Formula	Space group	System	Method	Remark	Result
Fm-3m NdSb(100) on Fm-3m CaF2(111)	-	-	ML-r2SCAN+rVV10 with HSE06 band edges	this method failed a lab check; 4f levels left out	n-type SBH 2.8 eV
F-43m LiZnP(110) on P63/mmc InSe(0001)	-	-	ML-r2SCAN+rVV10 with HSE06 band edges	-	valence band offset of LiZnP with respect to InSe 1.2 eV
V₄AlC₂S	#187	-	ML-r2SCAN+rVV10	-	bare plasma frequency ωpl 3.7 eV
Ca₂Ni₄O₆F₃	#15	evaluated at temperature T = 300 K	ML-DFT (r2SCAN)	-	κ_lat without phonon-isotope scattering 6 W m-1 K-1
Ti₆IrZn	#156	-	ML-DFT (r2SCAN)	-	estimated VBM–CBM gap 0.0 eV
non-crystalline scandium silicon titanium oxynitride (Sc₀.₅₁Si₀.₄₅Ti₀.₀₄O₀.₉₈₄N₀.₅₀₇)	-	-	ML-DFT (r2SCAN)	a learned potential made the glass	formation energy -2.6 eV/atom
ScSr₁₂	#139	-	ML-DFT (r2SCAN)	-	ρ(300 K) 37 micro-ohm cm
BeTe(111)B grown on Pb₃O₄(100)	-	-	ML-r2SCAN+rVV10 with HSE06 band edges	-	valence band offset of BeTe with respect to Pb₃O₄ 1.1 eV
Li3Yb3Si4O15	P21	-	ML-DFT (r2SCAN)	-	effective mass of holes 15 m_0
Mg(0001)/TiO₂(110) (brookite type) interface	-	-	ML-r2SCAN+rVV10 with HSE06 band edges	-	n-type SBH 0.2 eV
MgTcSi₆₂	#160	temperature: 300	ML-DFT (r2SCAN)	-	r2SCAN-BTE orientationally averaged lattice thermal conductivity at 300 K in the isotopically pure limit 24 W m-1 K-1
In0.9375Ga0.0625As0.9375Sb0.0625/In0.25Ga0.75Sb on AlAs0.25Sb0.75(001)	-	-	ML-HSE06+SOC	this method failed a lab check	conduction band offset of In₀.₂₅Ga₀.₇₅Sb with respect to In₀.₉₃₇₅Ga₀.₀₆₂₅As₀.₉₃₇₅Sb₀.₀₆₂₅ 0.9 eV
KRb₃Ba₄Ca₁₂Bi₁₂O₄	#1	-	ML-r2SCAN+rVV10	-	enthalpy of formation -1.4 eV/atom
KInW₂O₈	#13	evaluated at temperature T = 300 K	ML-DFT (r2SCAN)	-	κ_lat without phonon-isotope scattering 2.6 W m-1 K-1
CuC₆O₄N₈H₄	#2	-	ML-hybrid DFT (HSE06)	-	estimated VBM–CBM gap 3.8 eV
SrCo2GaF8	P-1	-	ML-hybrid DFT (HSE06)	-	estimated VBM–CBM gap 1.2 eV
amorphous Zn31Ge29Si22Hf18 oxide	-	-	ML-DFT (r2SCAN)	a learned potential made the glass	static k value 10
Ca₂HfSi₂NiGe₂	#127	-	ML-DFT (r2SCAN)	-	estimated VBM–CBM gap 0.0 eV
Ca₂Br₃Cl	#12	-	ML-r2SCAN+rVV10	-	me* 0.9 m_0
Ba₂LaAg₅S₆(311̄) surface	#12	-	ML-DFT (r2SCAN)	-	surface formation energy 0.5 J m⁻²
Y₂V₂Ga₃SiNiPt₁₀	#123	-	ML-DFT (r2SCAN)	-	bare plasma frequency ωpl 2.6 eV
non-crystalline aluminum lanthanum silicon oxynitride (Al₀.₇₈La₀.₁₅Si₀.₀₇O₀.₇₃₆N₀.₅₃₃)	-	-	ML-DFT (r2SCAN)	a learned potential made the glass	static k value 12
Pd₂ZrSn	#59	-	ML-hybrid DFT (HSE06)	-	estimated VBM–CBM gap 0.0 eV
K2VAg2F6	Pc	-	ML-hybrid DFT (HSE06)	-	estimated VBM–CBM gap 1.1 eV